Estimates for ideal, clean interfaces

{"formula": "KLaTe₂(10-11) [R-3m] grown on PbS(110) [Fm-3m]", "xc": "estimated r2SCAN+rVV10", "work of interfacial separation [J/m²]": 0.42}
{"formula": "P-6m2 ZrTe(11-20) on P4/mmm TaRu(101)", "xc": "estimated r2SCAN+rVV10", "work of interfacial separation [J/m²]": 2.41}